ML-RPBE gives a (010)-oriented Mg2NiB2 surface (P-1) an OH adsorption energy (RPBE) of -1.55 eV.

ML-DFT-r2SCAN predicts that a (10-10)-oriented TaOsSi surface (P-62m) has a ΔE_ads(OH) at the r²SCAN level of -1.84 eV.

ML-RPBE predicts that the (010) surface of La3O2N (Pnma) has an OH adsorption energy (RPBE) of -2.01 eV.

ML-DFT-r2SCAN gives a (110)-oriented Ti2Ni3Al3 surface (I-43m) an E_ads(H) from r2SCAN of -0.99 eV.